Rough figures, taken from calculations and perturbed at random

When manganese hopping between interstitial positions in monoclinic zirconia (+2 charge state, unpaired electrons: 3) is calculated with approximate r2SCAN meta-GGA (remark: If the spin changes on the way, to 5 unpaired electrons, the barrier in r2SCAN could be as low as 2.84 eV; If the spin changes on the way, to 5 unpaired electrons, the barrier in HSE06 could be as low as 2.46 eV), the [1 0 1] migration barrier is 3.42 eV.

We ran approximate HSE06 hybrid DFT on chromium hopping between interstitial positions in rutile tin dioxide (+3 charge state, unpaired electrons: 3) (remark: By the program's test, r2SCAN's top is a crossing of two electronic states, and not a smooth saddle) and found that its [0 0 1] migration barrier is 1.76 eV.

We ran approximate r2SCAN meta-GGA on hafnium-vacancy-assisted migration of hafnium-site lanthanum in monoclinic hafnium oxide (-5 charge state) and found that its [0 0 1] migration barrier is 3.15 eV.

We ran approximate r2SCAN meta-GGA on iron hopping between interstitial positions in bulk 2H-molybdenum disulfide (+1 charge state, unpaired electrons: 3) and found that its barrier to migration along the (0 0 1) plane is 0.66 eV.

We ran approximate r2SCAN meta-GGA on Au migration by the interstitial mechanism in In2O3 (space group Ia-3) (bixbyite, charge +1) and found that its E_mig for 3D diffusion is 1.52 eV.

When phosphorus hopping between interstitial positions in ordered zinc-blende InGaAs2 (+1 charge state) is calculated with approximate r2SCAN meta-GGA, the barrier to migration along the (0 0 1) plane is 1.16 eV.

We ran approximate r2SCAN meta-GGA on magnesium hopping between interstitial positions in ordered crystalline IGZO (+2 charge state) and found that its [0 1 0] migration barrier is 0.57 eV.

We ran approximate HSE06 hybrid DFT on lanthanum hopping between interstitial positions in β-silicon nitride (+3 charge state) and found that its [0 0 1] migration barrier is 0.32 eV.